Machine-learning estimates, not calculations

Within ML-predicted HSE06, a Zr_Al substitution next to a Cl_i interstitial in α-Al2O3 (remark: shallow levels aren't counted) is found to have a transition level above valence band (+1/0) of 3.69 eV.

The B_Si-Mg_Si complex in 4H-SiC was studied in ML-HSE06 (remark: shallow levels aren't counted), where its -2/-3 level, VBM-referenced equals 1.99 eV.

Within ML-HSE06, the Li_i defect in the first coordination shell of substitutional La on the Zr site in monoclinic ZrO2 (remark: shallow levels aren't counted) is found to have a 0/-1 level relative to the VBM of 5.19 eV.

Within ML-estimated HSE06, N on O's site next to interstitial Hf in monoclinic HfO2 (remark: shallow levels aren't counted) is found to have a transition level for +3/+2 relative to the VBM of 3.83 eV.

Within ML-estimated HSE06, the Li_Zr-Ta_Hf pair in HfZrO4 [Pc] (an ordered alloy) (remark: shallow levels aren't counted) is found to have a thermodynamic +1/0 level above the valence band of 0.97 eV.

A nearest-neighbor pair of interstitial O and a B_Si substitution in α-quartz SiO2 was studied in surrogate HSE06 (remark: shallow levels aren't counted), where its transition level above valence band (0/-1) equals 3.25 eV.

Within surrogate HSE06, the nearest-neighbour pair of one Ta atom in place of a host Ga atom and the Hf_Ga substitutional defect in wurtzite GaN (remark: shallow levels aren't counted) is found to have a thermodynamic charge transition level (+2/+1) from the valence band of 2.37 eV.